Bi₂CdSi [I4̄2d] by ML-r²SCAN+rVV10 -> formation energy 0.19 eV per atom
1L-PtS₂ on a Nb(110) electrode by ML-r²SCAN+rVV10 with HSE06 band edges (remark: this method failed a lab check) -> electron barrier 1.89 eV
V3Co7P3H4O24 [P1], Se on P's site by an ML model of the study of a defect (r²SCAN, against HSE06's band edges) (remark: further charges may be stable) -> defect's formation energy in mid-gap, under the growth that favours it 1.48 eV
IrSc [Pm3̄m] by ML-r²SCAN (remark: without LO-TO splitting) -> highest zone-center phonon frequency 225 cm⁻¹